## Zn0.44Ge0.3W0.17Si0.09Ox glass
ML-r2SCAN with HSE06's shift results
remark: a learned potential made the glass; this method failed a lab check
estimated E_g (Tauc): 4.24 eV